Machine-learned estimates follow: all values approximate what the named method would give, and none is a calculation or measurement. Some random noise has been added.

The E$_{bind}$ for neutral pair from neutral constituents (energy released on pairing) obtained with estimated HSE06 for As on the Zn site neighboring C on the Te site in ZnTe is 3.0 eV.
With exchange and correlation described by estimated HSE06, the association energy (positive = bound) for neutral defects for Cr_{i}-Mn_{Ge} in zinc-blende SiGe (long-range-ordered alloy) is 2.9 eV.
Turning to the Ta_i defect in the interfacial region of VPt3/SiGe(001) (remark: an idealized interface), the estimated r2SCAN segregation energy per dopant atom amounts to about -2.96 eV.
Turning to the NiAl(110)/Ta-terminated CuAl2-type Ta2B(001) junction incorporating an amount of O equivalent to 0.21 ML (remark: not checked against measurements), the estimated r2SCAN interfacial work of separation (both surfaces relaxed, impurity retained by the one that binds it more strongly) amounts to about 1.9 J/m^2.
With the estimated r2SCAN functional, the energy of segregation (dopant at the optimal interface site minus dopant in the semiconductor) for the Pd2Ge/SiGe(001) interface with C at an interstitial site (remark: an idealized interface) works out to -1.7 eV.
For reference, the estimated r2SCAN bulk-to-interface segregation energy for an extra Na atom between lattice sites at the interface of Hf3Si2 on Si(111) (remark: an idealized interface) is -0.58 eV.
The estimated r2SCAN value of the bulk-to-interface transfer energy (dopant energy at the best interface site minus that in the semiconductor) for interstitial Na at the buried interface of AuCu-covered SiGe(110) (remark: an idealized interface) is about -1.5 eV.
Estimated HSE06 pairing energy (neutral defects, energy cost of separating the pair) for a nearest-neighbor C_{Si}–Pd_{Si} pair in silicon: about 0.93 eV.
The estimated HSE06 functional places the binding energy (positive if they attract) (between neutral defects) for Ni in an interstitial position paired with a Bi dopant on an As site in AsGa at 0.31 eV.
For TiN(001) on B-type pentoxide-type Nb2O5(111) with 9.9 atoms/nm² of F between them (remark: this method failed a lab check: a work of adhesion's change between two substrates), the relaxed separation energy per unit area at the estimated r2SCAN+rVV10 level of theory is about 0.7 J/m^2.
The estimated HSE06 value of the binding energy of the complex for neutral defects (isolated defects minus complex) for Mn on In's site next to interstitial Zn in zinc-blende InP (F-43m) is about 1.01 eV.
When an extra Cr atom between lattice sites bound to a complex of one vacancy and four P on adjoining lattice sites in elemental silicon-I (remark: all defects neutral) is treated with estimated HSE06, the binding energy of the added interstitial is 2.43 eV.
[estimated r2SCAN] The segregation energy per atom (most stable interface position minus a position inside the semiconductor) for the TiGe2 (C54)/Ge(111) interface with a single Ga atom replacing Ge (remark: an idealized interface) is -0.6 eV.
The estimated r2SCAN prediction for the interfacial segregation energy of C at an interstitial site at the interface of PdAs2 on Si(001) (remark: an idealized interface) is -2.3 eV.
When the In(101)/FeB-type TiSi(210) interface after the addition of N impurities at 6.9e14 cm⁻² (remark: not checked against measurements) is treated with estimated r2SCAN, the relaxed interfacial work of separation is 0.8 J/m^2.
System: an extra vanadium atom between lattice sites placed at the Ba (bcc)-on-Si(001) interface (remark: an idealized interface); functional: estimated r2SCAN; minimum segregation energy (interface minus semiconductor interior, at the most favourable site): about -0.97 eV.
